Machine-learning estimates, not calculations

Within estimated hybrid DFT (HSE06), the Se_{O}-In_{Hf} complex in monoclinic HfO2 in P21/c (remark: shallow levels aren't counted) is found to have a transition level below conduction band (+7/+5) of 5.29 eV.